Wherever a method is named below, the value is a machine-learned estimate of what it would give, not a calculation or measurement. Some random noise has been added.

The ML-estimated DFT-HSE06 data give the pair binding energy for neutral pair from neutral constituents (> 0 is attractive) for the W_In-Zr_In associate in monoclinic IGZO (P2/m, ordered alloy) as about -0.2 eV.
Method: ML-estimated DFT-HSE06; property: pair binding energy (neutral defects, > 0 is attractive); structure: Bi replacing O neighboring Bi replacing O (Bi(O)–Bi(O)) in cubic Y2O3 (Ia-3, cubic); value: about 1.6 eV.
The complex binding energy for neutral pair from neutral constituents (> 0 is attractive) for a defect pair of an interstitial Cl atom and In replacing Sr (Cl$_{\mathrm{i}}$–In$_{\mathrm{Sr}}$) in antiferrodistortive TiSrO$_3$, according to ML-estimated DFT-HSE06, is 4.58 eV.
Checked the ML-estimated DFT-HSE06 association energy (neutral defects, positive if bound) for a complex of a nitrogen interstitial and an antimony substitutional on nitrogen in hexagonal boron nitride and got 4.3 eV.
Using ML-estimated DFT-HSE06, we find that the complex binding energy (positive = bound) for neutral defects for the complex formed by In substituting for Cu and H substituting for O (InCu–HO) in Cu2O (Pn-3m, no. 224) is about 2.1 eV.
The ML-estimated DFT-HSE06 functional places the pairing energy (neutral defects, energy released on pairing) for the V_N-Zn_i complex in h-BN at about 4.3 eV.
This section concerns Pt on Hf's site next to Sb on Hf's site in HfZrO4 (Pc, an ordered alloy), whose binding energy (positive if they attract) (between neutral defects) in ML-estimated DFT-HSE06 is 3.91 eV.
